Machine-learning estimates, not calculations

a Cr(100)/As2Se3(010) junction was studied in ML-estimated r2SCAN+rVV10 (remark: this method failed a lab check: work of separation), where its interfacial work of separation equals 2.56 J/m².

a Ti2GaN(0001)/PtIn2(110) junction was studied in ML-estimated r2SCAN+rVV10, where its interfacial work of separation equals 3.48 J/m².

Within ML-estimated r2SCAN+rVV10, an YIr2(100)/TiPtGe(100) junction (remark: this method failed a lab check: work of separation) is found to have an interfacial work of separation of 3.5 J/m².

Within ML-estimated r2SCAN+rVV10, a Co2Si(001)/MoP(10-10) junction is found to have an interfacial work of separation of 3.08 J/m².

Within ML-estimated r2SCAN+rVV10, a PtSn(10-11)/Pd2Si(10-10) junction is found to have an interfacial work of separation of 3.05 J/m².

a ZrRh3(100)/bcc W(110) junction was studied in ML-estimated r2SCAN+rVV10, where its interfacial work of separation equals 5.57 J/m².

P-6m2 WC(10-10) on P-62m TaN(10-10) was studied in ML-estimated r2SCAN+rVV10, where its interfacial work of separation equals 4.51 J/m².

a TiAl3(101)/LuIr2(111) junction was studied in ML-estimated r2SCAN+rVV10, where its interfacial work of separation equals 4.5 J/m².